ordered In$_{0.5}$Al$_{0.5}$Se [P$\bar{1}$]; ML-r2SCAN, with HSE06's ε∞; static dielectric constant: 22.8
Na12CePu3Sc8S24 [C2/m]; ML-r2SCAN; static dielectric constant: 15.3
Y$_{4}$Zn$_{5}$CuO$_{6}$F$_{9}$ [I$\bar{4}$]; ML-r2SCAN and HSE06; static dielectric constant: 18.1
Al$_{2}$CS [I$\bar{4}$2d]; ML-r2SCAN; static dielectric constant: 9.8
ordered Sn$_{1.5}$Ge$_{1.5}$N$_{4}$ [R$\bar{3}$m]; ML-r2SCAN; static dielectric constant: 16.5
Mg$_{5}$Au$_{2}$O$_{8}$ [I4/mmm]; ML-r2SCAN; static dielectric constant: 11.0
Al$_{2}$WSe$_{3}$O$_{3}$ [P$\bar{4}$]; ML-r2SCAN+U; static dielectric constant: 9.4
Ba$_{2}$MgY$_{2}$Cu$_{2}$PtO$_{10}$ [C2/m]; ML-r2SCAN and HSE06; static dielectric constant: 14.8